Approximate values: calculated results with some random noise added.

With exchange and correlation described by approximate DFT (r2SCAN), the migration energy along [1 0 0] for Pt<sub>i</sub> migration in HfZrO<sub>4</sub> (#7, ordered ferroelectric, q = +2) is about 2.15 eV.
Checked the approximate hybrid DFT (HSE06) impurity energy in bulk germanium relative to bulk silicon for substitutional N on Ge or Si sites at the Ge/Si(001) interface (1.69×10¹⁴ cm⁻²) (remark: another sort of site lies lower) and got 0.5 eV.
Within the approximate r2SCAN+rVV10 with HSE06 band edges approximation, the Schottky barrier Φ<sub>p</sub> for the NbC (100) (Fm-3m)/B<sub>4</sub>C (010) (Cm) interface (remark: this method failed a lab check: a barrier's change between two metals on one substrate) takes the value about 1.3 eV.
System: a-Pt<sub>0.50</sub>Si<sub>0.50</sub>/Si interface model 1 with Sb_Si in plane 4 (site 1, 4 Si in the first shell); functional: approximate r2SCAN (Ansatz, on VASP's structure); n-SBH change: -1.11 eV.
Entry for Sn in place of Si at the interface of GaP on Si(001) (1.69×10¹⁴ per cm²): approximate DFT (r2SCAN) segregation energy relative to bulk silicon = -0.09 eV.
Going by approximate r2SCAN+rVV10 with HSE06 band edges, the valence band offset (BiITe relative to ZrNBr) for the 2D heterostructure ZrNBr/BiITe (remark: this method failed a lab check: barrier for holes) should be 1.0 eV.
In this work, the pairing energy for (Ta<sub>Hf</sub>–Y<sub>Hf</sub>)[-4] formed from Ta<sub>Hf</sub>[-3] + Y<sub>Hf</sub>[-1] (isolated defects minus complex) for the Y<sub>Hf</sub>–Ta<sub>Hf</sub> center in HfZrO<sub>4</sub> (#7, ordered alloy structure) (remark: some electrons of Ta_Hf–Y_Hf(-4) may be the host's own; some electrons of Ta_Hf(-3) may be the host's own) at the approximate hybrid DFT (HSE06) level is -0.55 eV.
For ZnS (110) (F-43m) on top of Ba<sub>2</sub>ZnN<sub>2</sub> (001) (I4/mmm), we find the approximate r2SCAN+rVV10 with HSE06 band edges conduction band offset (ZnS relative to Ba<sub>2</sub>ZnN<sub>2</sub>) to be about -0.60 eV.
Estimated transition level ε(-2/-3) measured from the VBM for the Ti<sub>Al</sub>–C<sub>O</sub> center in α-Al<sub>2</sub>O<sub>3</sub> (#167) (remark: C_O–Ti_Al(-3) has rearranged away from the named sites) (approximate hybrid DFT (HSE06)): about 8.1 eV.
